These calculated values have been blurred a little, so none is exact

bixbyite In2O3 (Ia-3), Mo-on-In substitution with Ge occupying one In site as its nearest neighbour
functional: approximate HSE06
complex binding energy, Ge_In(+1) + Mo_In(+3) → Ge_In–Mo_In(+4): -0.73 eV

hexagonal GaN, As on N's site next to In on Ga's site
functional: approximate HSE06
binding energy when E_F lies at the conduction band's bottom: -0.27 eV

β-Ga2O3 (C2/m), N on O's site next to Ti on Ga's site
functional: approximate HSE06
remark: N_O–Ti_Ga(+5) may not be converged; the host may rearrange around N_O–Ti_Ga(+5)
binding energy (positive if they attract) (N_O(+4) + Ti_Ga(+1) → N_O–Ti_Ga(+5)): -2.08 eV

β-Si3N4 (P63/m), complex of the Si monovacancy and an extra O atom between lattice sites at nearest-neighbour separation
functional: approximate HSE06
remark: v_Si–O_i(+2) can rearrange into a lower defect; v_Si–O_i(0) can rearrange into a lower defect; v_Si–O_i can rearrange into a lower defect
ε(+2/0) − E_V: 0.9 eV

4H-SiC, Sc on Si's site next to interstitial O
functional: approximate HSE06
binding energy (positive if they attract) (Sc_Si(0) + O_i(+1) → Sc_Si–O_i(+1)): 1.61 eV

α-quartz SiO2, carbon at an oxygen site paired with a phosphorus atom occupying a silicon site
functional: approximate HSE06
+1/0 ionization level above the VBM: 3.04 eV

rhombohedral LaAlO3, Hf in place of one Al atom next to a N atom occupying an O site
functional: approximate HSE06
binding energy (positive if they attract) (Hf_Al(+1) + N_O(-1) → Hf_Al–N_O(0)): -0.04 eV

2H-WS2, vacancy on the W sublattice paired with Ta occupying one W site at nearest-neighbour distance
functional: approximate HSE06
-1/-2 level relative to the VBM: 0.62 eV

zircon-type HfSiO4, first-neighbour pair formed by B at a site normally held by Si and one F atom in place of a host O atom
functional: approximate HSE06
binding energy (positive if they attract) (between neutral defects): 6.48 eV

theta-Al2O3 (C2/m), single Mg atom replacing Al immediately neighbouring F substituting for O
functional: approximate HSE06
binding energy of the complex formed via F_O(-1) + Mg_Al(-1) → F_O–Mg_Al(-2): 0.33 eV

SnO, Ta atom at an interstitial site, q = +3, tetragonal
functional: approximate HSE06
remark: r2SCAN's barrier changed by +0.70 eV from the smaller supercell to the larger, so it may not be converged in the cell's size
long-range migration barrier (within the (0 0 1) plane): 1.79 eV

monoclinic HfO2, Al on Hf's site next to Si on Hf's site
functional: approximate HSE06
remark: the host may rearrange around Al_Hf–Si_Hf(+1)
association energy for Al_Hf(0) + Si_Hf(+1) → Al_Hf–Si_Hf(+1): 1.26 eV

quartz-type GeO2, germanium vacancy beside fluorine on the oxygen site
functional: approximate HSE06
remark: F_O–v_Ge can rearrange into a lower defect; v_Ge can rearrange into a lower defect
binding energy associated with F_O(+1) + v_Ge(-1) → F_O–v_Ge(0): 3.15 eV

C (Fd-3m), Sn_C-C_i pair
functional: approximate HSE06
remark: Sn_C–C_i(+1) may not be converged; Sn_C–C_i(0) may not be converged
+1/0 ionization level above the VBM: 1.55 eV

zinc-blende AlAs, H atom at an interstitial site beside a vacant As site
functional: approximate HSE06
transition level above valence band (+2/0): 0.82 eV

m-ZrO2, 1NN complex of O at an interstitial site with H at an interstitial site
functional: approximate HSE06
energy released by the reaction H_i(-1) + O_i(-2) → H_i–O_i(-3): -0.5 eV